crystal	space group	functional	result
HfMnPt2	I-4m2	ML-r²SCAN	plasmonic quality factor −ε1/ε2 at 633 nm 0.0
Co2CuGa3	P4/mmm	ML-r²SCAN	reflectance (λ = 633 nm) 51 %